{"compound": "CdPO₃ homobilayer", "method": "ML-r2SCAN+rVV10", "remark": "this method failed a lab check", "work of separation [J/m²]": 0.319}
{"compound": "SiCIO₃Cl₃ homobilayer", "method": "ML-r2SCAN+rVV10", "remark": "this method failed a lab check", "work of separation [J/m²]": 0.157}
{"compound": "bilayer TaOCl2", "method": "ML-r2SCAN+rVV10", "remark": "this method failed a lab check", "work of separation [J/m²]": 0.227}
{"compound": "BeBr₂ homobilayer", "method": "ML-r2SCAN+rVV10", "remark": "this method failed a lab check", "work of separation [J/m²]": 0.162}
{"compound": "Nb₃SiTe₆ homobilayer", "method": "ML-r2SCAN+rVV10", "remark": "this method failed a lab check", "work of separation [J/m²]": 0.360}
{"compound": "Ta₄Co₂PdSe₁₂ homobilayer", "method": "ML-r2SCAN+rVV10", "remark": "this method failed a lab check", "work of separation [J/m²]": 0.340}
{"compound": "TaSe₂ homobilayer", "method": "ML-r2SCAN+rVV10", "remark": "this method failed a lab check", "work of separation [J/m²]": 0.359}
{"compound": "Pt₂TlSe₃ homobilayer", "method": "ML-r2SCAN+rVV10", "remark": "this method failed a lab check", "work of separation [J/m²]": 0.478}
{"compound": "Ca₂CuO₂Br₂ homobilayer", "method": "ML-r2SCAN+rVV10", "remark": "this method failed a lab check", "work of separation [J/m²]": 0.274}
{"compound": "bilayer SnGeTe", "method": "ML-r2SCAN+rVV10", "remark": "this method failed a lab check", "work of separation [J/m²]": 0.325}
{"compound": "bilayer VNi2Te3", "method": "ML-r2SCAN+rVV10", "remark": "this method failed a lab check", "work of separation [J/m²]": 0.357}
{"compound": "BiSe₂ homobilayer", "method": "ML-r2SCAN+rVV10", "remark": "this method failed a lab check", "work of separation [J/m²]": 0.338}
{"compound": "bilayer HfNiTe5", "method": "ML-r2SCAN+rVV10", "remark": "this method failed a lab check", "work of separation [J/m²]": 0.361}
{"compound": "bilayer NbTe2I2", "method": "ML-r2SCAN+rVV10", "remark": "this method failed a lab check", "work of separation [J/m²]": 0.238}
{"compound": "TaRhTe₄ homobilayer", "method": "ML-r2SCAN+rVV10", "remark": "this method failed a lab check", "work of separation [J/m²]": 0.356}
{"compound": "Au₂Se₃O₁₀ homobilayer", "method": "ML-r2SCAN+rVV10", "remark": "this method failed a lab check", "work of separation [J/m²]": 0.396}
{"compound": "bilayer La2GeBr2", "method": "ML-r2SCAN+rVV10", "remark": "this method failed a lab check", "work of separation [J/m²]": 0.204}
{"compound": "MoSe₂I₂ homobilayer", "method": "ML-r2SCAN+rVV10", "remark": "this method failed a lab check", "work of separation [J/m²]": 0.243}
{"compound": "SnI₂ homobilayer", "method": "ML-r2SCAN+rVV10", "remark": "this method failed a lab check", "work of separation [J/m²]": 0.186}
{"compound": "CrAgP₂S₆ homobilayer", "method": "ML-r2SCAN+rVV10", "remark": "this method failed a lab check", "work of separation [J/m²]": 0.252}
{"compound": "HgSe homobilayer", "method": "ML-r2SCAN+rVV10", "remark": "this method failed a lab check", "work of separation [J/m²]": 0.361}
{"compound": "bilayer MgCl2 (group 164)", "method": "ML-r2SCAN+rVV10", "remark": "this method failed a lab check", "work of separation [J/m²]": 0.168}
{"compound": "CuS homobilayer", "method": "ML-r2SCAN+rVV10", "remark": "this method failed a lab check", "work of separation [J/m²]": 0.382}
{"compound": "TiSeTe homobilayer", "method": "ML-r2SCAN+rVV10", "remark": "this method failed a lab check", "work of separation [J/m²]": 0.338}